GaAs₁₋ₓSbₓ (x = 0.8125)/InₓAl₁₋ₓAs (x = 0.3125) heterojunction (substrate: InAs(001)) | ML-HSE06 with spin–orbit coupling (remark: this method failed a lab check) | valence-band edge of GaAs₀.₁₈₇₅Sb₀.₈₁₂₅ above that of In₀.₃₁₂₅Al₀.₆₈₇₅As: 0.68 eV
non-crystalline Al₂O₃-In₂O₃-SnO₂ (27.5 mol% Al₂O₃ and 25.2 mol% In₂O₃, balance SnO₂) | ML-r²SCAN (remark: a learned potential made the glass) | static relative permittivity: 13.1
Zr2BiN (P63/mmc) | ML-r²SCAN | B0: 137 GPa
MnSb₂O₆ (P3̄1m) | ML-r2SCAN+U and HSE06 | static εr: 10.4
non-crystalline Ga₉S₇₅Sn₁₆ | ML-r2SCAN+rVV10 (remark: a learned potential made the glass) | formation energy: -0.22 eV atom⁻¹
MgCu3Te4 (I-42m) | ML-HSE | predicted band gap: 0.00 eV
ZrUSi₃O₁₁ (P6̄2m) | ML-r²SCAN | electron effective mass: 40 mₑ
a-SiO₂/a-HfO₂ interface with La–Zr oxide interlayer (cation ratio 75:25) | ML-r²SCAN (remark: a learned potential made the glass; this method failed a lab check; the HfO2 is largely crystalline) | ΔVth: -0.522 V
interface between tungsten(110) and molybdenum dioxide (010) | ML-r2SCAN+rVV10 (remark: this method failed a lab check) | ideal work of separation (W_sep): 3.19 J/m^2
hexagonal InGaO₃(0001) with a trigonal zirconium disulfide (0001) overlayer | ML-r2SCAN+rVV10 with HSE06 band edges | valence-band edge of ZrS₂ above that of InGaO₃: 1.15 eV
a-HfO₂/Ru₃Y interface | ML-r²SCAN (remark: a learned potential made the glass) | unrelaxed work of separation: 3.13 J/m^2
Cd(O2)Cl2 (C2/m) | ML-HSE | predicted band gap: 4.62 eV
YTi3S6 (C2/m), (001) surface | ML-r²SCAN | workfunction: 2.28 eV
SbSBr (Pmmn) | ML-r2SCAN+rVV10 | electron effective mass: 0.261 mₑ
Sm4N2Te2Se (P-4m2) | ML-r²SCAN (remark: 4f levels left out) | predicted band gap: 1.03 eV
Lu₇Bi₈NiO₃₂(112) slab (I4) | ML-r²SCAN | surface energy σ: 1.08 J/m^2
CaIr₃B₄ (P6₃/m), pair of B_Ir and Ir_B antisite defects, charge: 0 | ML-r²SCAN | energy required to interchange two atoms on nearby lattice sites: 2.69 eV
amorphous In25Ge53S22 | ML-r2SCAN+rVV10 (remark: a learned potential made the glass) | modulus of elasticity in tension: 62 GPa
TaNbV2O6 (R3) | ML-r2SCAN+U | modulus of rigidity (G): 69 GPa
C26H30N4S4 (P-1) | ML-r2SCAN+rVV10 | ΔEf: -0.02 eV atom⁻¹
solid solution of rhodium in copper at a temperature of 500 K | ML-r²SCAN | segregation free energy at grain boundaries (ΔF_seg): -0.13 eV
Li₃CeP₂ (P3̄m1) | ML-GGA-PBEsol | modulus of rigidity (G): 46.7 GPa
SrGe on AlN(10-10) | ML-r2SCAN with HSE06 band edges (remark: this method failed a lab check) | electron injection barrier: 2.22 eV
amorphous Si67Al19La14 oxynitride with 52% N | ML-r2SCAN+rVV10 (remark: a learned potential made the glass) | modulus of elasticity in tension: 147 GPa
MgPdNb₂O₇ (P2₁/c) | ML-r2SCAN+U | electron effective mass: 4.6 mₑ
PbSi₃O₈ (Immm) | ML-HSE | predicted band gap: 2.78 eV
Rh, Cr at infinite dilution | ML-r²SCAN | heat of solution with respect to the pure elemental solute: -0.57 eV
Y3Nb4Mo5W4 (I4/mmm), (001) surface | ML-r²SCAN | workfunction: 2.86 eV
CaZnGa (P6̄m2) | ML-GGA-PBEsol | bulk resistivity at room temperature: 19.2 uOhm cm
tungsten(110) contact to single-layer zirconium triselenide | ML-r2SCAN+rVV10 with HSE06 band edges (remark: this method failed a lab check) | electron injection barrier: 0.09 eV
Mg2RhSnSbO8 (C2), (21-1) surface | ML-r²SCAN | IP: 5.51 eV
YCu₄Na(331) slab (F4̄3m) | ML-r²SCAN | surface energy σ: 1.21 J/m^2